Estimates for ideal, clean interfaces

Pm$\bar{3}$m AuZn (111) on a R$\bar{3}$c Ni$_{3}$C (01$\bar{1}$2) substrate was studied in ML-r²SCAN+rVV10, where its W$_{sep}$ equals 3.45 J m-2.
Within ML-r²SCAN+rVV10, R-3m Ti8C5(01-12) on I-42d MgSiAs2(101) (remark: this method failed a lab check: work of separation) is found to have a W$_{sep}$ of 1.88 J m-2.
P$\bar{6}$m2 WC (10$\bar{1}$0) on an I4/mcm Zr$_{2}$Ni (110) substrate was studied in ML-r²SCAN+rVV10, where its W$_{sep}$ equals 4.76 J m-2.
the Ni (111)/TaN-ended tungsten carbide-type TaN (10$\bar{1}$1) interface was studied in ML-r²SCAN+rVV10 (remark: this method has passed no lab check, and failed one on pairs that react), where its W$_{sep}$ equals 3.91 J m-2.
P63/mmc Os(0001) on Pnma ScAlO3(100) was studied in ML-r²SCAN+rVV10 (remark: this method failed a lab check: work of separation), where its W$_{sep}$ equals 1.68 J m-2.
Within ML-r²SCAN+rVV10, P2/c ZnWO4(110) on I-42d CaGeN2(100) is found to have a W$_{sep}$ of 2.72 J m-2.
P21/c La2SiO5(010) on Cmce Ba5Sb4(201) was studied in ML-r²SCAN+rVV10, where its W$_{sep}$ equals 1.15 J m-2.
F$\bar{4}$3m GaAs (110) on a R3c BiFeO$_{3}$ (11$\bar{2}$0) substrate was studied in ML-r²SCAN+rVV10, where its W$_{sep}$ equals 1.43 J m-2.
I4/mmm Hf$_{3}$Te$_{2}$ (001) on a Pm$\bar{3}$m Ti$_{3}$AlC (100) substrate was studied in ML-r²SCAN+rVV10, where its W$_{sep}$ equals 1.05 J m-2.
Pm$\bar{3}$m NbIr$_{3}$ (100) on a Pm$\bar{3}$n Nb$_{3}$Au (100) substrate was studied in ML-r²SCAN+rVV10, where its W$_{sep}$ equals 5.16 J m-2.
P4$_{2}$/mnm TaO$_{2}$ (110) on a P6$_{3}$/mmc ScTe (10$\bar{1}$1) substrate was studied in ML-r²SCAN+rVV10, where its W$_{sep}$ equals 1.95 J m-2.
P4$_{2}$/mnm IrO$_{2}$ (100) on a P6$_{3}$/mmc WS$_{2}$ (0001) substrate was studied in ML-r²SCAN+rVV10 (remark: this method failed a lab check: work of separation), where its W$_{sep}$ equals 0.35 J m-2.
Within ML-r²SCAN+rVV10, R$\bar{3}$m MoB$_{2}$ (10$\bar{1}$1) on a Fm$\bar{3}$m TiN (100) substrate is found to have a W$_{sep}$ of 2.62 J m-2.
Within ML-r²SCAN+rVV10, P$\bar{3}$m1 Ta$_{2}$C (01$\bar{1}$1) on a R$\bar{3}$m LiRhO$_{2}$ (10$\bar{1}$4) substrate (remark: this method failed a lab check: work of separation) is found to have a W$_{sep}$ of 4.22 J m-2.
Within ML-r²SCAN+rVV10, P6$_{3}$mc GaN (10$\bar{1}$0) on a R$\bar{3}$c GaF$_{3}$ (01$\bar{1}$2) substrate is found to have a W$_{sep}$ of 1.06 J m-2.
P2$_{1}$3 RuSi (100) on a Fm$\bar{3}$m SnTe (100) substrate was studied in ML-r²SCAN+rVV10, where its W$_{sep}$ equals 1.99 J m-2.